Properties predicted by machine learning for known or invented materials:

[ML-r2SCANh, of the electrons alone, at long wavelengths] Tl2Pb2IrO5 (C2/m): birefringence = 0.577
[ML-HSE06 hybrid DFT] Al2GeO5 (Cmcm, no. 63): birefringence = 0.029
[ML-HSE06 hybrid DFT] CoTl2F6 (C2/m, no. 12): birefringence = 0.081
[ML-r2SCAN and r2SCAN+rVV10] Ga6Al9Sb2P13 (I-4m2, no. 119): birefringence = 0.022
[ML-r2SCAN0, of the electrons alone, at long wavelengths] Ba2PbF6 (Fmm2): birefringence = 0.013
[ML-HSE06 hybrid DFT] Tl4Na5Si4O16F (I-4, no. 82): birefringence = 0.029
[ML-HSE06, of the electrons alone, at long wavelengths] RaCO3 (R3m): birefringence = 0.161
[ML-r2SCANh, of the electrons alone, at long wavelengths] TiZn2Cd6GeW2O18 (P63/m): birefringence = 0.044